Learned estimates of DFT results (not simulated directly)

We ran ML-r2SCAN+rVV10 on Ga7BSb8 (space group F-43m) and found that its mean lattice thermal conductivity with one isotope of each element at 300 K by the Boltzmann equation in r2SCAN is 27.1 W/(m K).

We ran ML-r2SCAN+rVV10 on Pb$_2$SeO (space group R$\bar{3}$m, No. 166) and found that its mean lattice thermal conductivity with one isotope of each element at 300 K by the Boltzmann equation in r2SCAN is 1.23 W/(m K).